Estimates, from a fitted model

Columns: ML-estimated band gap [eV]; ML-estimated thermal conductivity [W/(m K)]; ML-estimated characteristic Debye temperature [kelvin]; ML-estimated enthalpy of formation from the elements [eV per atom]; ML-estimated zero-frequency dielectric constant
Mo6HfRb8O24 is 3.96, 1.29, 241, -2.3, 8.2
Sr2SnS0.4O3.6 is 3.21, 2.10, 386, -2.7, 13.5
CdTe0.7O0.3 is 0.99, 1.42, 162, -0.68, 12.4
CuSiAs0.97O0.03S is 1.98, 3.52, 332, -0.36, 10.6
Zn0.85S0.98Ga0.02P0.15 is 2.87, 2.46, 327, -0.9, 9.5
AlCd0.1AgHg1.9Te4 is 0.75, 0.64, 154, -0.30, 16.2
CsZr0.1W1.9O6 is 3.14, 1.92, 290, -2.3, 28.1
Si2AgBiSe6 is 1.29, 0.72, 185, -0.40, 22.5
Tl2ErHS2 is 1.36, 5.7, 147, -0.9, 24.1
Fe2PrRbO5 is 1.90, 3.61, 415, -2.4, 20.6
Cu1.87Ni0.13O is 2.41, 3.66, 200, -0.63, 7.7
H9C6Se3Cl is 2.86, 1.98, 199, 0.04, 4.56
EuB0.1Bi0.9W2O9 is 3.67, 2.11, 316, -2.4, 23.6
Ho3Mg0.5SiS4.9O2.1 [No. 173] is 3.17, 1.31, 333, -2.5, 14.8
Y2Zr0.92Ti0.08S5 is 1.65, 1.55, 353, -2.1, 24.3
CsPb0.61Sn0.39I3 is 1.37, 0.274, 113, -1.1, 26.5
Co2.47Pb0.53Sn2S2 is 0.23, 2.06, 342, -0.36, 40.7
Yb3TbS6 is 1.75, 1.36, 269, -2.2, 16.4
LiSbTe3 is 0.50, 1.75, 160, -0.37, 33.8
Er4Ge3S12 is 2.60, 1.60, 272, -1.4, 11.5
SrEuAsO is 0.80, 1.97, 245, -2.3, 16.4
MnRb4Sb2Cl12 [No. 12] is 2.59, 0.491, 176, -1.6, 10.8
MgAs2 [No. 92] is 1.61, 3.67, 267, -0.42, 12.3
Mg1.07Al0.0776Ga1.8624O4 is 5.52, 10.0, 623, -2.6, 9.3